Surrogate-model predictions

{"compound": "monoclinic HfO2", "space_group": "P21/c", "system": "Si_Hf substitution beside Se replacing an O atom", "method": "ML-estimated HSE06", "binding energy of the -2 complex [eV]": 1.21}